According to ML-r²SCAN, CsLiMnSe₂(001) [I4̄m2, tetragonal] has an E_vac − E_VBM of 2.1 eV.
At the ML-r²SCAN level, Sr₂HgF₆(100) [Immm, orthorhombic] shows an E_vac − E_VBM of 7.9 eV.
At the ML-r²SCAN level, CeSnAsN(0001) [R3̄m, rhombohedral] shows an E_vac − E_VBM of 4.6 eV.
According to ML-r2SCAN+rVV10, the (10-2) surface of K3SbBr6 [P21/c] has an E_vac − E_VBM of 5.9 eV.
According to ML-r²SCAN, BeAl₂S₄(100) [I4̄, tetragonal] has an E_vac − E_VBM of 6.6 eV.
According to ML-r²SCAN, AgInW₂O₈(001) [C2/c, monoclinic] has an E_vac − E_VBM of 6.6 eV.
According to ML-r2SCAN+rVV10, NiTe₇Se₈O₃₂(111̄) [P1, triclinic] has an E_vac − E_VBM of 6.3 eV.
At the ML-r²SCAN level, Cs₂SiTeS₂(010) [C2/m, monoclinic] shows an E_vac − E_VBM of 4.1 eV.
According to ML-r2SCAN+U, NiAs₂O₆(111̄) [P2₁/c, monoclinic] has an E_vac − E_VBM of 8.0 eV.
According to ML-r²SCAN, KTbSe₄(001) [P4/nbm, tetragonal] (remark: 4f levels left out) has an E_vac − E_VBM of 1.3 eV.
According to ML-r²SCAN, SrSi₂BOsS₄(012) [P1̄, triclinic] has an E_vac − E_VBM of 4.9 eV.
According to ML-r2SCAN+rVV10, Ba₂InAs₂F(001) [I4̄2d, tetragonal] has an E_vac − E_VBM of 3.4 eV.
According to ML-r²SCAN, Na₃Cu₂Sn₃GeCl₁₅(001) [I4̄, tetragonal] has an E_vac − E_VBM of 5.9 eV.
At the ML-r²SCAN level, the (001) surface of LiGa6Si [Imma] shows an E_vac − E_VBM of 4.4 eV.
At the ML-r²SCAN level, LiTlTe₂(010) [Pna2₁, orthorhombic] shows an E_vac − E_VBM of 5.5 eV.
At the ML-r²SCAN level, CsGaS₂(112̄1) [P6̄2m, hexagonal] shows an E_vac − E_VBM of 4.9 eV.
At the ML-r2SCAN+D4 level, ThTaN₃(410) [Pnma, orthorhombic] shows an E_vac − E_VBM of 4.8 eV.
According to ML-r2SCAN+rVV10, PbTlTeSeI(100) [Pnma, orthorhombic] has an E_vac − E_VBM of 5.2 eV.
At the ML-r²SCAN level, the (001) surface of Ni2TiSi2O8 [P21/c] shows an E_vac − E_VBM of 6.7 eV.
According to ML-r2SCAN+rVV10, Pb₂Tb₂O₇(331) [Fd3̄m, cubic] (remark: 4f levels left out) has an E_vac − E_VBM of 5.8 eV.
According to ML-r²SCAN, the (0001) surface of HgF2 [P63/mmc] has an E_vac − E_VBM of 8.5 eV.
According to ML-r²SCAN, the (21-31) surface of Mn3SeO6 [R-3] has an E_vac − E_VBM of 4.9 eV.
According to ML-r²SCAN, LiGaMoWN₄(120) [Amm2, orthorhombic] has an E_vac − E_VBM of 3.8 eV.
According to ML-r²SCAN, the (111) surface of KRaEuWO6 [F-43m] has an E_vac − E_VBM of 3.5 eV.
At the ML-r²SCAN level, RbSbO₃(012) [Pmma, orthorhombic] shows an E_vac − E_VBM of 5.2 eV.
According to ML-r²SCAN, Ca₃MgTe₄(011̄8) [R3̄m, rhombohedral] has an E_vac − E_VBM of 4.9 eV.
At the ML-r2SCAN+rVV10 level, the (112) surface of SO3 [I-42d] shows an E_vac − E_VBM of 9.8 eV.
At the ML-r²SCAN level, the (10-14) surface of Be32NiTe32 [R3m] shows an E_vac − E_VBM of 5.0 eV.
At the ML-r²SCAN level, CaCd(CO₃)₂(0001) [R3̄, rhombohedral] shows an E_vac − E_VBM of 6.3 eV.
According to ML-r²SCAN, RbAu(101̄1) [P6₃/mmc, hexagonal] has an E_vac − E_VBM of 3.0 eV.
At the ML-r2SCAN+rVV10 level, Ag₃GdBr₆(001) [P2₁/c, monoclinic] shows an E_vac − E_VBM of 6.7 eV.
At the ML-r²SCAN level, Zn₃Lu₂S₆(112̄0) [R3m, rhombohedral] shows an E_vac − E_VBM of 5.9 eV.